About these data: all values are estimated by a machine-learned model of the named method and are neither calculated nor measured. Some random noise has been added.

For reference, the ML-predicted r2SCAN bulk-to-interface segregation energy for interstitial Mn at the boundary between Si(001) and a film of HfRh (remark: an idealized interface) is -3.37 eV.
Q: What is the ML-predicted r2SCAN segregation energy per atom (most stable interface position minus a position inside the semiconductor) for substitutional Se located at the Ge(110)/ErSi boundary (remark: an idealized interface)? A: -3.3 eV.
The ML-predicted r2SCAN interface segregation energy (lowest-energy interface site minus semiconductor bulk site) for Zn at an interstitial site where Tl meets Ge(001) (remark: an idealized interface) is -1.8 eV.
We consider the P-on-Si substitution at the junction of alpha-FeSi2 (tetragonal) and SiGe(001) (remark: an idealized interface), for which the ML-predicted r2SCAN segregation energy (negative when the best interface site is more stable than a site inside the semiconductor) is -0.86 eV.
Turning to interstitial Nb at an interface site in the Ir2Si (Co2Si type)/Si(110) stack (remark: an idealized interface), the ML-predicted r2SCAN segregation energy per dopant atom amounts to about -3.2 eV.
For the H interstitial at the plane of contact between PdSi and SiGe(110) (remark: an idealized interface), the interface segregation energy at the ML-predicted r2SCAN level of theory is about -1.0 eV.
In this work, the segregation energy (energy change on moving the dopant from inside the semiconductor to its most stable interface site) for one Al atom in place of a host Si atom located at the Si(001)/VH2 (relaxed from COD 1538936) boundary (remark: an idealized interface) at the ML-predicted r2SCAN level is about -1.9 eV.
Based on ML-predicted r2SCAN, the segregation energy for an interstitial Sc atom at the Ge(110) face beneath a layer of Tl (remark: an idealized interface) is estimated at -2.09 eV.
